Estimated by a model fitted to DFT

We ran ML-HSE06 on the Li_In–Zr_In pair in c-indium oxide (remark: shallow levels aren't counted) and found that its (2+/+) CTL above the VBM is 0.31 eV.
When the Sb_Si–Zn_Si pair in silicon (Si) is calculated with ML-predicted HSE06 (remark: shallow levels aren't counted), the (0/-) CTL above the VBM is 0.29 eV.
We ran ML-HSE06 on the Ge_Si–Va_Ge pair in zinc-blende SiGe (chemically ordered alloy) (remark: shallow levels aren't counted) and found that its (0/-) CTL above the VBM is 0.46 eV.
We ran estimated HSE06 on the Mg_C–Cu_i pair in carbon (C) (space group Fd-3m, no. 227) (remark: shallow levels aren't counted) and found that its (0/-) CTL above the VBM is 2.34 eV.
We ran ML-estimated HSE06 on the Hf_Zn–Zn_i pair in zinc oxide (ZnO) (remark: shallow levels aren't counted) and found that its (4+/2+) CTL above the VBM is 2 eV.
We ran ML-predicted HSE06 on the Ga_Ge–Ni_Ge pair in rutile germanium dioxide (remark: shallow levels aren't counted) and found that its (+/0) CTL above the VBM is 0.13 eV.
We ran ML-estimated HSE06 on the B_Ca–Ga_Ca pair in fluorite calcium fluoride (remark: shallow levels aren't counted) and found that its (3+/2+) CTL above the VBM is 0.45 eV.
When the P_Ga–Be_i pair in CuAu-I ordered InGaAs2 (chemically ordered alloy) is calculated with ML-predicted HSE06 (remark: shallow levels aren't counted), the (2+/0) CTL above the VBM is 0.52 eV.
When the Mg_Zr–Va_Zr pair in monoclinic zirconia (space group P21/c, no. 14) is calculated with ML-HSE06 (remark: shallow levels aren't counted), the (2-/4-) CTL above the VBM is 2.23 eV.
We ran surrogate HSE06 on the Cd_B–Lu_B pair in boron nitride (BN) (space group F-43m, no. 216) (remark: shallow levels aren't counted) and found that its (0/-) CTL above the VBM is 1.73 eV.
When the C_Al–Si_Al pair in aluminum nitride (AlN) is calculated with estimated HSE06 (remark: shallow levels aren't counted), the (2-/4-) CTL above the VBM is 5.37 eV.
When the C_O–W_Ga pair in β-gallium oxide (space group C2/m, no. 12) is calculated with ML-predicted HSE06 (remark: shallow levels aren't counted), the (0/-) CTL above the VBM is 3.72 eV.
When the Mn_Ga–Sr_Ga pair in gallium nitride (GaN) is calculated with ML-predicted HSE06 (remark: shallow levels aren't counted), the (0/-) CTL above the VBM is 1.34 eV.
When the Va_Al–O_i pair in sapphire (alumina) is calculated with ML-estimated HSE06 (remark: shallow levels aren't counted), the (0/-) CTL above the VBM is 1.45 eV.
When the Mg_Si–N_i pair in 4H-silicon carbide is calculated with ML-estimated HSE06 (remark: shallow levels aren't counted), the (0/-) CTL above the VBM is 1.27 eV.
We ran ML-predicted HSE06 on the La_Ga–Va_As pair in gallium arsenide (GaAs) (remark: shallow levels aren't counted) and found that its (+/-) CTL above the VBM is 0.77 eV.